Estimated by a model fitted to DFT

P-6m2 WC (11-20)/Cmcm CrB (010) / ML-estimated r2SCAN+rVV10 / work of separation per unit area: 5.86 J m-2
I4/m Nb4N5 (100)/P4/nmm LaOBr (001) / ML-estimated r2SCAN+rVV10 (remark: this method failed a lab check: work of separation) / work of separation per unit area: 0.63 J m-2
P4mm PbTiO3 (100)/F-43m ZnSe (110) / ML-estimated r2SCAN+rVV10 / work of separation per unit area: 0.58 J m-2
P63/mmc Zr (0001)/Pm-3m TmAu (111) / ML-estimated r2SCAN+rVV10 / work of separation per unit area: 2.78 J m-2
P4/mmm TaRu (101)/Cmcm ZrSi2 (001) / ML-estimated r2SCAN+rVV10 / work of separation per unit area: 3.99 J m-2
I41/amd Sn (101)/P-3m1 La2O3 (01-11) / ML-estimated r2SCAN+rVV10 (remark: this method failed a lab check: work of separation) / work of separation per unit area: 0.7 J m-2
P6/mmm LaZn5(10-10) on Fm-3m Al(100) / ML-estimated r2SCAN+rVV10 / work of separation per unit area: 2.47 J m-2
film of Rh (111) on brookite-type TiO2 (001) / ML-estimated r2SCAN+rVV10 (remark: this method failed a lab check: a work of adhesion's change between two substrates) / interface separation energy: 1.45 J m-2
C2/m NbSb2 (20-1)/Pm-3m HoTl (100) / ML-estimated r2SCAN+rVV10 / work of separation per unit area: 2.5 J m-2
Fm-3m ScS (100)/P63/mmc Sr (10-11) / ML-estimated r2SCAN+rVV10 / work of separation per unit area: 0.9 J m-2
film of Pt3Sn (111) on TiN (110) / ML-estimated r2SCAN+rVV10 (remark: this method has passed no lab check, and failed one on pairs that react) / interface separation energy: 3.19 J m-2
Pm-3m YbIn (100)/Fd-3m ZnCr2O4 (100) / ML-estimated r2SCAN+rVV10 (remark: this method failed a lab check: work of separation) / work of separation per unit area: 3.09 J m-2